A fitted model's guesses for real and hypothetical materials.

ML-r2SCAN+rVV10 predicts that AlBa<sub>3</sub>ClS<sub>4</sub> (No. 62) has a band-gap shift per unit pressure of -13 meV/GPa.

ML-r²SCAN predicts that Y3MnAlS7 (#173) has a band-gap shift per unit pressure of -25 meV/GPa.

ML-r²SCAN gives CoGa2GeO6 (C2/c) a band-gap shift per unit pressure of 18 meV/GPa.

ML-r2SCAN+rVV10 predicts that Pb4Se3S9 (Aea2) has a band-gap shift per unit pressure of -54 meV/GPa.

ML-r²SCAN gives Ge<sub>3</sub>S<sub>12</sub>Sc<sub>4</sub> (No. 1) a band-gap shift per unit pressure of -15 meV/GPa.

ML-r²SCAN gives BiLaO<sub>3</sub> (No. 161) a band-gap shift per unit pressure of -24 meV/GPa.

ML-r²SCAN predicts that O<sub>6</sub>RuSbSr (No. 149) has a band-gap shift per unit pressure of -4 meV/GPa.

ML-r²SCAN gives W2Se4(As2Se7) (Pnma) a band-gap shift per unit pressure of -86 meV/GPa.

ML-r2SCAN+rVV10 gives ScAuCl6 (P-1) a band-gap shift per unit pressure of -49 meV/GPa.

ML-r2SCAN+U predicts that Ni<sub>2</sub>O<sub>7</sub>V<sub>2</sub> (No. 12) has a band-gap shift per unit pressure of -16 meV/GPa.

ML-r2SCAN+rVV10 gives C<sub>16</sub>H<sub>4</sub>N<sub>2</sub>S<sub>2</sub>F<sub>6</sub> (No. 2) a band-gap shift per unit pressure of -74 meV/GPa.

ML-r²SCAN predicts that PbCu2(WO3)2Br2 (P21) has a band-gap shift per unit pressure of 1 meV/GPa.